Machine-learning estimates, not calculations

cubic CsBr (110)/tetragonal RbN3 (001) junction / ML-r²SCAN+rVV10 / work of separation: 0.29 J/m²
orthorhombic ScGe (001)/monoclinic Ta2O5 (100) junction / ML-r²SCAN+rVV10 (remark: this method failed a lab check: work of separation) / work of separation: 1.45 J/m²
6H SiC (10-10)/B1 MgO (100) junction / ML-r²SCAN+rVV10 / work of separation: 1.36 J/m²
Im-3m Nb(110) on P2/c ScTaO4(010) / ML-r²SCAN+rVV10 (remark: this method failed a lab check: work of separation) / work of separation: 1.82 J/m²
cubic Mo3Si (110)/orthorhombic Sr3GeO (010) junction / ML-r²SCAN+rVV10 (remark: this method failed a lab check: work of separation) / work of separation: 1.84 J/m²
Pm-3m PrMg(111) on Pm-3m ScPt3(111) / ML-r²SCAN+rVV10 / work of separation: 3.32 J/m²
rhombohedral Ni3Se2 (11-20)/rhombohedral MgCN2 (01-12) junction / ML-r²SCAN+rVV10 (remark: this method failed a lab check: work of separation) / work of separation: 0.93 J/m²
P-3m1 PtSe2(0001) on C2/m TaSb2(10-1) / ML-r²SCAN+rVV10 / work of separation: 0.39 J/m²
hexagonal close-packed Os (10-10)/cubic Ir (111) junction / ML-r²SCAN+rVV10 / work of separation: 5.8 J/m²
half-Heusler DyNiSb (100)/cubic AgBr (100) junction / ML-r²SCAN+rVV10 / work of separation: 1.29 J/m²
I4/mmm In(001) on I-42d CuGaTe2(110) / ML-r²SCAN+rVV10 (remark: this method failed a lab check: work of separation) / work of separation: 0.74 J/m²
Mo (110) on polar orthorhombic hafnia-structured HfO2 (110) / ML-r²SCAN+rVV10 (remark: this method failed a lab check: a work of adhesion's change between two substrates) / work of separation: 1.97 J/m²
hexagonal ZrNi3 (0001)/MgCu2-type YNi2 (111) junction / ML-r²SCAN+rVV10 / work of separation: 4.03 J/m²
tetragonal TiAl3 (001)/cubic MgAu (100) junction / ML-r²SCAN+rVV10 / work of separation: 2.7 J/m²
P63/mmc Er(0001) on P3m1 CuScS2(11-20) / ML-r²SCAN+rVV10 (remark: this method failed a lab check: work of separation) / work of separation: 2.33 J/m²
B2 TbZn (110)/FeB-type ZrGe (001) junction / ML-r²SCAN+rVV10 / work of separation: 2.32 J/m²